Compound & Space group & Functional & Real permittivity ε′ at 633 nm \\
\hline
monoclinic Sn$_{21}$Ag$_{3}$Ti$_{5}$Hf$_{35}$ & No. 14 & ML-r2SCAN & 2.9 \\
monoclinic AuInHf$_{4}$YC$_{8}$ & No. 6 & ML-r2SCAN & 2.9 \\
tetragonal Pt$_{4}$Pd$_{4}$Ir & No. 139 & ML-r2SCAN & -23.0 \\
Cs2Co3Sb3 & P63/mcm & ML-r2SCAN+rVV10 & 4.0 \\
monoclinic Pd$_{2}$LaBaP$_{2}$ & No. 11 & ML-r2SCAN & 5.3 \\
orthorhombic BiZn$_{2}$Sc$_{4}$Hf & No. 65 & ML-r2SCAN & 1.7 \\
orthorhombic Ga$_{2}$Ir$_{3}$Mg$_{3}$ & No. 71 & ML-r2SCAN & -2.2 \\
Fe5NiMo3Pt4 & Cmmm & ML-r2SCAN & -1.4 \\
monoclinic La$_{6}$As$_{3}$P$_{2}$Te & No. 12 & ML-r2SCAN & 9.2 \\
tetragonal Cu$_{4}$Mg$_{2}$Y & No. 139 & ML-r2SCAN & -12.4 \\
tetragonal AlSr$_{4}$Sb$_{4}$ & No. 87 & ML-r2SCAN+rVV10 & 8.4 \\
hexagonal Ta$_{2}$NGa$_{3}$ & No. 194 & ML-r2SCAN & 5.7 \\